# ML estimates for known or invented materials (not first-principles results)

According to ML-r²SCAN+rVV10, Au (110) (Fm-3m) with a Zr (0001) (P6_3/mmc) overlayer, fit 3 has a d_min (film–substrate) of 2.73 Å.
At the ML-r²SCAN+rVV10 level, the neutral Vac_{Se} defect in As3ScSe6 [P2_1/m] (in the selenium-rich limit) shows a change in net magnetic moment of 0.00 μ_B.